LuNpS2 in R-3m was studied in ML-r²SCAN, quasi-harmonic to first order, where its mean linear thermal expansion at 300 K by r2SCAN equals 10.0 10⁻⁶/K.
Sc3Si in P42/n was studied in ML-r2SCAN meta-GGA, where its mean linear thermal expansion at 300 K equals 9.7 ppm/K.
RbNiAs in P4/nmm was studied in ML-r²SCAN, quasi-harmonic to first order, where its mean linear thermal expansion at 300 K by r2SCAN equals 23.8 10⁻⁶/K.
Within ML-r2SCAN meta-GGA, Sc5TiN6 in C2/m is found to have a mean linear thermal expansion at 300 K of 7.4 ppm/K.
Within ML-r²SCAN, quasi-harmonic to first order, Na4MoO5 in P-1 is found to have a mean linear thermal expansion at 300 K by r2SCAN of 24.2 10⁻⁶/K.
Cs3NbTe4 in P-43m was studied in ML-r²SCAN+rVV10, quasi-harmonic to first order, where its mean linear thermal expansion at 300 K by r2SCAN equals 23.8 10⁻⁶/K.
Ga4As3N in P-43m was studied in ML-r2SCAN meta-GGA, where its mean linear thermal expansion at 300 K equals 6.9 ppm/K.
Ta8Nb4Ni3S24 in P63/mmc was studied in ML-r²SCAN+rVV10, where its mean linear thermal expansion at 300 K equals 8.4 ppm/K.
BeCdTe2 in R3m was studied in ML-r²SCAN+rVV10, where its mean linear thermal expansion at 300 K equals 7.3 ppm/K.
Within ML-r²SCAN, quasi-harmonic to first order, Sr2PtGe in Cmcm is found to have a mean linear thermal expansion at 300 K by r2SCAN of 15.1 10⁻⁶/K.
LaYCo8B2 in P6/mmm was studied in ML-r²SCAN, quasi-harmonic to first order, where its mean linear thermal expansion at 300 K by r2SCAN equals 11.4 10⁻⁶/K.
hexagonal Ni3Sn was studied in ML-r2SCAN meta-GGA, where its mean linear thermal expansion at 300 K equals 12.3 ppm/K.